Q: What does ML-r²SCAN+rVV10 with HSE06 band edges give for the interface between Ga(010) and Sn-terminated orthorhombic perovskite-structured CaSnO3(010)?
A: The n-type barrier height is 1.04 eV.

Task: estimate the ML-DFT (r2SCAN) result for a (011)-oriented surface of C18H8CuF4N2O4 (P-1) (from the bulk band edges).
Answer: ionization potential (IP) 5.86 eV

Q: What does ML-r²SCAN+U+rVV10 give for K5V3F12 (P-62m)?
A: The predicted bandgap energy is 0.00 eV.

Task: estimate the ML-DFT (r2SCAN) result for Zr7Ta8V14Si6Mo2 (Fm-3m).
Answer: predicted bandgap energy 0.00 eV